Machine-learning estimates, not calculations

At the ML-predicted HSE06 hybrid DFT level, the N–vacancy complex (N<sub>O</sub>–V<sub>Si</sub>) in α-quartz silica shows an E<sub>b</sub> (isolated defects minus complex) for N<sub>O</sub><sup>-1</sup> + V<sub>Si</sub><sup>-2</sup> → (N<sub>O</sub>–V<sub>Si</sub>)<sup>-3</sup> of 1.03 eV. At the ML-HSE06 hybrid DFT level, a vacancy of S next to interstitial Be in zinc-blende ZnS (F-43m) shows an E<sub>b</sub> (isolated defects minus complex) for V<sub>S</sub><sup>0</sup> + Be<sub>i</sub><sup>+2</sup> → (V<sub>S</sub>–Be<sub>i</sub>)<sup>+2</sup> of 1.1 eV. According to ML-estimated HSE06 hybrid DFT, Ag on Si's site next to interstitial Cl in diamond cubic Si (Fd-3m) has an E<sub>b</sub> (isolated defects minus complex) for Ag<sub>Si</sub><sup>-1</sup> + Cl<sub>i</sub><sup>+1</sup> → (Ag<sub>Si</sub>–Cl<sub>i</sub>)<sup>0</sup> of 1.28 eV. At the surrogate HSE06 hybrid DFT level, the Zr–K complex (Zr<sub>B</sub>–K<sub>i</sub>) in h-boron nitride shows an E<sub>b</sub> (isolated defects minus complex) for Zr<sub>B</sub><sup>-1</sup> + K<sub>i</sub><sup>+1</sup> → (Zr<sub>B</sub>–K<sub>i</sub>)<sup>0</sup> of 2.29 eV. According to ML-HSE06 hybrid DFT, Se on O's site next to interstitial Cu in rutile SnO2 (P42/mnm) has an E<sub>b</sub> (isolated defects minus complex) for Se<sub>O</sub><sup>+2</sup> + Cu<sub>i</sub><sup>+2</sup> → (Se<sub>O</sub>–Cu<sub>i</sub>)<sup>+4</sup> of -0.81 eV. According to surrogate HSE06 hybrid DFT, the As–Li complex (As<sub>Al</sub>–Li<sub>i</sub>) in alpha-alumina has an E<sub>b</sub> (isolated defects minus complex) for As<sub>Al</sub><sup>0</sup> + Li<sub>i</sub><sup>+1</sup> → (As<sub>Al</sub>–Li<sub>i</sub>)<sup>+1</sup> of 0.28 eV. According to surrogate HSE06 hybrid DFT, the C–Lu complex (C<sub>O</sub>–Lu<sub>Hf</sub>) in ferroelectric orthorhombic hafnium oxide has an E<sub>b</sub> (isolated defects minus complex) for C<sub>O</sub><sup>+4</sup> + Lu<sub>Hf</sub><sup>-1</sup> → (C<sub>O</sub>–Lu<sub>Hf</sub>)<sup>+3</sup> of 0.89 eV. According to estimated HSE06 hybrid DFT, the Al–Se complex (Al<sub>Ga</sub>–Se<sub>N</sub>) in α-gallium nitride has an E<sub>b</sub> (isolated defects minus complex) for Fermi level at the conduction band minimum of -0.09 eV. According to ML-predicted HSE06 hybrid DFT, the Mg–Sc complex (Mg<sub>Al</sub>–Sc<sub>Al</sub>) in wurtzite aluminum nitride has an E<sub>b</sub> (isolated defects minus complex) for neutral defects of 0.04 eV. At the ML-estimated HSE06 hybrid DFT level, the Al–vacancy complex (Al<sub>In</sub>–V<sub>Ga</sub>) in CuAu-I ordered InGaAs<sub>2</sub> (P-4m2) (ordered alloy) shows an E<sub>b</sub> (isolated defects minus complex) for Al<sub>In</sub><sup>0</sup> + V<sub>Ga</sub><sup>-2</sup> → (Al<sub>In</sub>–V<sub>Ga</sub>)<sup>-2</sup> of 0.06 eV. At the ML-HSE06 hybrid DFT level, the B–Te complex (B<sub>C</sub>–Te<sub>C</sub>) in β-silicon carbide shows an E<sub>b</sub> (isolated defects minus complex) for Fermi level at the valence band maximum of 0.31 eV. At the ML-HSE06 hybrid DFT level, C on Zr's site next to Ge on Zr's site in monoclinic ZrO2 (P21/c) shows an E<sub>b</sub> (isolated defects minus complex) for C<sub>Zr</sub><sup>0</sup> + Ge<sub>Zr</sub><sup>-2</sup> → (C<sub>Zr</sub>–Ge<sub>Zr</sub>)<sup>-2</sup> of 0.99 eV. At the ML-predicted HSE06 hybrid DFT level, the Hf–Co complex (Hf<sub>In</sub>–Co<sub>i</sub>) in cubic indium oxide shows an E<sub>b</sub> (isolated defects minus complex) for Hf<sub>In</sub><sup>+1</sup> + Co<sub>i</sub><sup>+2</sup> → (Hf<sub>In</sub>–Co<sub>i</sub>)<sup>+3</sup> of -0.82 eV. At the ML-estimated HSE06 hybrid DFT level, C at an interstitial site next to vanadium at an interstitial site in cubic boron arsenide (F-43m) shows an E<sub>b</sub> (isolated defects minus complex) for C<sub>i</sub><sup>0</sup> + vanadium<sub>i</sub><sup>0</sup> → (C<sub>i</sub>–vanadium<sub>i</sub>)<sup>0</sup> of 1.24 eV. According to ML-HSE06 hybrid DFT, the Cd–I complex (Cd<sub>Si</sub>–I<sub>Si</sub>) in zinc-blende SiGe (ordered alloy) has an E<sub>b</sub> (isolated defects minus complex) for Fermi level at the conduction band minimum of 0.47 eV. According to ML-predicted HSE06 hybrid DFT, As on C's site next to Ru on C's site in C (Fd-3m) has an E<sub>b</sub> (isolated defects minus complex) for As<sub>C</sub><sup>+1</sup> + Ru<sub>C</sub><sup>+1</sup> → (As<sub>C</sub>–Ru<sub>C</sub>)<sup>+2</sup> of -1.18 eV. At the ML-HSE06 hybrid DFT level, the Ga–vacancy complex (Ga<sub>O</sub>–V<sub>O</sub>) in rhombohedral perovskite lanthanum aluminate shows an E<sub>b</sub> (isolated defects minus complex) for neutral defects of 1.96 eV. At the ML-predicted HSE06 hybrid DFT level, Na on Si's site next to a vacancy of Si in β-Si3N4 (P63/m) shows an E<sub>b</sub> (isolated defects minus complex) for Fermi level in the middle of the gap of -0.06 eV. According to ML-estimated HSE06 hybrid DFT, the Hf–Re complex (Hf<sub>Ga</sub>–Re<sub>Zn</sub>) in IGZO (P2/m) (ordered alloy) has an E<sub>b</sub> (isolated defects minus complex) for Hf<sub>Ga</sub><sup>+1</sup> + Re<sub>Zn</sub><sup>+4</sup> → (Hf<sub>Ga</sub>–Re<sub>Zn</sub>)<sup>+5</sup> of -1.16 eV. At the ML-HSE06 hybrid DFT level, the Ca–H complex (Ca<sub>Ge</sub>–H<sub>i</sub>) in α-quartz germanium dioxide shows an E<sub>b</sub> (isolated defects minus complex) for Ca<sub>Ge</sub><sup>-2</sup> + H<sub>i</sub><sup>+1</sup> → (Ca<sub>Ge</sub>–H<sub>i</sub>)<sup>-1</sup> of 2.57 eV. According to estimated HSE06 hybrid DFT, the La–N complex (La<sub>Sc</sub>–N<sub>O</sub>) in cubic scandium oxide (Ia-3) has an E<sub>b</sub> (isolated defects minus complex) for La<sub>Sc</sub><sup>0</sup> + N<sub>O</sub><sup>0</sup> → (La<sub>Sc</sub>–N<sub>O</sub>)<sup>0</sup> of 0.13 eV. According to ML-predicted HSE06 hybrid DFT, Be on Sr's site next to Hf on Sr's site in tetragonal SrTiO3 (I4/mcm) has an E<sub>b</sub> (isolated defects minus complex) for Be<sub>Sr</sub><sup>0</sup> + Hf<sub>Sr</sub><sup>0</sup> → (Be<sub>Sr</sub>–Hf<sub>Sr</sub>)<sup>0</sup> of 0.17 eV. At the ML-HSE06 hybrid DFT level, the Ga–P complex (Ga<sub>As</sub>–P<sub>As</sub>) in cubic gallium arsenide shows an E<sub>b</sub> (isolated defects minus complex) for Fermi level in the middle of the gap of 0.13 eV. At the estimated HSE06 hybrid DFT level, Sc on Zr's site next to Ti on Hf's site in HfZrO4 (Pc) (an ordered alloy) shows an E<sub>b</sub> (isolated defects minus complex) for Sc<sub>Zr</sub><sup>-1</sup> + Ti<sub>Hf</sub><sup>-1</sup> → (Sc<sub>Zr</sub>–Ti<sub>Hf</sub>)<sup>-2</sup> of -0.1 eV. According to ML-predicted HSE06 hybrid DFT, As on Ca's site next to Ga on Ca's site in CaF2 (Fm-3m) has an E<sub>b</sub> (isolated defects minus complex) for As<sub>Ca</sub><sup>+3</sup> + Ga<sub>Ca</sub><sup>+1</sup> → (As<sub>Ca</sub>–Ga<sub>Ca</sub>)<sup>+4</sup> of -0.44 eV. According to estimated HSE06 hybrid DFT, the As–vacancy complex (As<sub>O</sub>–V<sub>O</sub>) in wurtzite zinc oxide (P6<sub>3</sub>mc) has an E<sub>b</sub> (isolated defects minus complex) for As<sub>O</sub><sup>-1</sup> + V<sub>O</sub><sup>+2</sup> → (As<sub>O</sub>–V<sub>O</sub>)<sup>+1</sup> of 1.41 eV. At the ML-HSE06 hybrid DFT level, the Sb–Si complex (Sb<sub>Zn</sub>–Si<sub>Zn</sub>) in zinc-blende ZnSe shows an E<sub>b</sub> (isolated defects minus complex) for Fermi level at the conduction band minimum of 0.47 eV. According to surrogate HSE06 hybrid DFT, Ta on Si's site next to interstitial F in HfSiO4 (I41/amd) has an E<sub>b</sub> (isolated defects minus complex) for Ta<sub>Si</sub><sup>0</sup> + F<sub>i</sub><sup>-1</sup> → (Ta<sub>Si</sub>–F<sub>i</sub>)<sup>-1</sup> of 0.78 eV. According to estimated HSE06 hybrid DFT, the Br–Li complex (Br<sub>Sb</sub>–Li<sub>i</sub>) in zinc-blende gallium antimonide has an E<sub>b</sub> (isolated defects minus complex) for Br<sub>Sb</sub><sup>+2</sup> + Li<sub>i</sub><sup>+1</sup> → (Br<sub>Sb</sub>–Li<sub>i</sub>)<sup>+3</sup> of -0.38 eV.